README: all listed values are machine-learned estimates of what the stated method would give and should not be cited as calculations or measurements. Some random noise has been added.

For a system consisting of a layer of Al(001) on a substrate of TaSi2(11-21) (C40 structure) with C at an areal density of 6.1 nm^-2 sandwiched between them (remark: not checked against measurements), the estimated r2SCAN work of separation is about 1.77 J/m².
Going by estimated r2SCAN, the work of separation (relaxed separated slabs minus the joined interface, per unit area, with the impurity on its preferred side) for AlF3(10-10) (rhombohedral trifluoride structure) covered first with a sheet density of 5.0e14 Cr atoms per cm² and then with Ti(0001) (remark: not checked against measurements) should be about 1.26 J/m².
Applied to Hf(0001) on Hf-ended HfB2(0001) (aluminium diboride structure) with Al at a coverage of 0.86 ML where the two meet (remark: this method has passed no lab check, and failed one on pairs that react), estimated r2SCAN+rVV10 gives the relaxed separation energy per unit area as about 3.98 J/m2.
[estimated r2SCAN+rVV10] The relaxed adhesion energy (work per area to split the interface, minimized over which surface keeps the impurity) for Ga(010) in contact with rock salt-type NaF(001) across an interface containing 6.7e14 C atoms per square centimetre (remark: this method failed a lab check: a work of adhesion's change between two substrates) is about 0.36 J/m².
With exchange and correlation described by estimated r2SCAN+rVV10, the work of separation (relaxed, with the impurity staying on whichever surface gives the lower energy) for the CuPd(110)/ZnGa2O4(001) (spinel structure) junction incorporating 2.9 atoms of S per square nanometre (remark: this method failed a lab check: a work of adhesion's change between two substrates) is 1.0 J/m2.
The interfacial work of separation obtained with estimated r2SCAN+rVV10 for Sr(111) deposited over H at an areal density of 2.6 nm^-2 on C-ended tungsten carbide-type WC(0001) (remark: this method has passed no lab check, and failed one on pairs that react) is about 3.1 J/m².
Our estimated r2SCAN estimate of the relaxed work of separation (impurity left on the energetically preferred surface) for NiAl(110) deposited over Cl at 1/4 monolayer coverage on BeAl2O4(100) (olivine structure) (remark: not checked against measurements) is 0.42 J/m2.
